These calculated values have been blurred a little, so none is exact

Q: What does approximate HSE06 give for Ga on Zn's site next to interstitial O in InGaZnO4 (P2/m) (an ordered alloy)?
A: The transition level below conduction band (+1/-1) is 0.69 eV.

Task: estimate the approximate HSE06 result for the Cu-C pair (Cu$_{\mathrm{Ga}}$–C$_{\mathrm{As}}$) in ZB GaAs.
Answer: binding energy (positive if they attract) (C_As(-1) + Cu_Ga(-1) → C_As–Cu_Ga(-2)) -1.19 eV

Q: What does approximate r2SCAN give for Be$_{\mathrm{i}}$ migration in zircon-type ZrSiO$_4$ (q=+2)?
A: The migration barrier (along [0 0 1]) is 0.52 eV.

Q: What does approximate HSE06 give for the P-P pair (P$_{\mathrm{Si}}$–P$_{\mathrm{Si}}$) in beta-Si$_3$N$_4$?
A: The binding energy (positive if they attract) (Fermi level at mid-gap) is -0.71 eV.

Task: estimate the approximate HSE06 result for the Te-Bi pair (Te$_{\mathrm{Si}}$–Bi$_{\mathrm{Si}}$) in diamond cubic Si (Fd$\bar{3}$m, No. 227).
Answer: transition level above valence band (+3/+1) -0.11 eV

Task: estimate the approximate HSE06 result for Ga on Zn's site next to a vacancy of Zn in wurtzite ZnO (P63mc).
Answer: transition level above valence band (0/-1) 0.73 eV

Task: estimate the approximate HSE06 result for the Li-S pair (Li$_{\mathrm{i}}$–S$_{\mathrm{O}}$) in beta-Ga$_2$O$_3$ (remark: S_O–Li_i(+5) may not be converged; S_O(+4) may not be converged; the host may rearrange around S_O(+4)).
Answer: binding energy (positive if they attract) (Fermi level at the host's own trapped hole's level) -1.06 eV

Q: What does approximate HSE06 give for the vacancy-Sc pair (V$_{\mathrm{O}}$–Sc$_{\mathrm{Mg}}$) in rock-salt MgO?
A: The binding energy (positive if they attract) (Sc_Mg(+1) + v_O(0) → Sc_Mg–v_O(+1)) is -0.23 eV.

Q: What does approximate HSE06 give for substitutional Al on the Sc site in cubic Sc$_2$O$_3$?
A: The transition level above valence band (0/-1) is 5.35 eV.

Q: What does approximate HSE06 give for In on Sn's site next to In on Sn's site in alpha-SnO (P4/nmm)?
A: The transition level above valence band (-1/-2) is 0.09 eV.

Task: estimate the approximate HSE06 result for the Ti-Cl pair (Ti$_{\mathrm{Si}}$–Cl$_{\mathrm{C}}$) in 4H-SiC.
Answer: binding energy (positive if they attract) (Fermi level at mid-gap) 1.12 eV

Task: estimate the approximate HSE06 result for La on Al's site next to Zn on Al's site in α-Al2O3 (R-3c) (remark: the host may rearrange around La_Al–Zn_Al(+2)).
Answer: binding energy (positive if they attract) (La_Al(+1) + Zn_Al(+1) → La_Al–Zn_Al(+2)) 0.5 eV

Q: What does approximate HSE06 give for Y on Ca's site next to a vacancy of F in CaF2 (Fm-3m)?
A: The transition level above valence band (+1/0) is 7.44 eV.

Task: estimate the approximate HSE06 result for the vacancy-Be pair (V$_{\mathrm{N}}$–Be$_{\mathrm{B}}$) in BN (F$\bar{4}$3m, No. 216) (remark: Be_B–v_N(-2) has rearranged away from the named sites; v_N can rearrange into a lower defect).
Answer: binding energy (positive if they attract) (Fermi level at the conduction band's bottom) 0.04 eV

Q: What does approximate HSE06 give for the O-Be pair (O$_{\mathrm{C}}$–Be$_{\mathrm{C}}$) in diamond (C)?
A: The binding energy (positive if they attract) (Be_C(-1) + O_C(0) → Be_C–O_C(-1)) is 5.04 eV.

Task: estimate the approximate HSE06 result for C on N's site next to N on O's site in Si2N2O (Cmc21).
Answer: transition level above valence band (+1/0) 1.25 eV

Q: What does approximate r2SCAN give for Mn$_{\mathrm{i}}$ migration in zinc-blende ZnSe (q=+1, unpaired electrons: 4)?
A: The migration barrier (in all three dimensions) is 0.13 eV.

Q: What does approximate HSE06 give for the C-C pair (C$_{\mathrm{N}}$–C$_{\mathrm{N}}$) in wurtzite GaN (P6$_3$mc, No. 186)?
A: The binding energy (positive if they attract) (C_N(+1) + C_N(+1) → C_N–C_N(+2)) is 2.6 eV.

Task: estimate the approximate HSE06 result for the W-N pair (W$_{\mathrm{Hf}}$–N$_{\mathrm{O}}$) in hafnium zirconium oxide HfZrO$_4$ (Pc, No. 7) (ordered alloy phase) (remark: a level of N_O–W_Hf may be missing).
Answer: transition level above valence band (0/-1) 4.46 eV

Task: estimate the approximate HSE06 result for the P-C pair (P$_{\mathrm{Si}}$–C$_{\mathrm{Si}}$) in alpha-quartz SiO$_2$ (P3$_2$21, No. 154).
Answer: binding energy (positive if they attract) (C_Si(0) + P_Si(+1) → C_Si–P_Si(+1)) 0.33 eV

Task: estimate the approximate HSE06 result for Cu$_{\mathrm{i}}$ migration in zinc-blende ZnTe (q=+1).
Answer: migration barrier (in all three dimensions) 0.09 eV

Task: estimate the approximate HSE06 result for the Al-Al pair (Al$_{\mathrm{La}}$–Al$_{\mathrm{La}}$) in A-La$_2$O$_3$.
Answer: binding energy (positive if they attract) (between neutral defects) 0.24 eV

Task: estimate the approximate HSE06 result for the Sn-C pair (Sn$_{\mathrm{Hf}}$–C$_{\mathrm{O}}$) in monoclinic HfO$_2$.
Answer: transition level above valence band (+2/-2) 3.15 eV

Task: estimate the approximate HSE06 result for the O-O pair (O$_{\mathrm{i}}$–O$_{\mathrm{i}}$) in C-type Y$_2$O$_3$.
Answer: transition level above valence band (+2/+1) 0.04 eV

Q: What does approximate HSE06 give for a vacancy of Zn next to interstitial H in zinc-blende ZnS (F-43m)?
A: The binding energy (positive if they attract) (Fermi level at mid-gap) is 2.25 eV.

Task: estimate the approximate HSE06 result for Cl on O's site next to Ta on Zr's site in monoclinic ZrO2 (P21/c).
Answer: binding energy (positive if they attract) (Cl_O(+1) + Ta_Zr(0) → Cl_O–Ta_Zr(+1)) 0.34 eV

Q: What does approximate r2SCAN give for vacancy-mediated Au diffusion on the Ti sublattice in rock-salt TiN?
A: The migration barrier (in all three dimensions) is 4.1 eV.

Task: estimate the approximate HSE06 result for the vacancy-Ti pair (V$_{\mathrm{In}}$–Ti$_{\mathrm{In}}$) in bixbyite In$_2$O$_3$ (remark: the host may rearrange around Ti_In–v_In(+2); the host may rearrange around Ti_In–v_In(+1)).
Answer: transition level above valence band (+2/+1) 0.41 eV

Q: What does approximate r2SCAN give for O$_{\mathrm{i}}$ migration in zinc-blende CdTe (q=-2) (remark: The lowest form's or the saddle's largest moves, in the smaller cell and then in HSE06, add up to over 0.8 Å, so HSE06's value is less sure)?
A: The migration barrier (in all three dimensions) is 1.91 eV.

Q: What does approximate HSE06 give for the vacancy-Nb pair (V$_{\mathrm{W}}$–Nb$_{\mathrm{W}}$) in 2H-WSe$_2$ (remark: at or just beyond a band edge in HSE06)?
A: The transition level above valence band (+1/0) is 0.02 eV.

Task: estimate the approximate HSE06 result for the H-N pair (H$_{\mathrm{i}}$–N$_{\mathrm{O}}$) in tetragonal GeO$_2$.
Answer: binding energy (positive if they attract) (N_O(0) + H_i(+1) → N_O–H_i(+1)) -0.41 eV

Task: estimate the approximate r2SCAN result for Br$_{\mathrm{i}}$ migration in ordered zinc-blende GaInAs$_2$ (q=+1).
Answer: migration barrier (within the (0 0 1) plane) 1.6 eV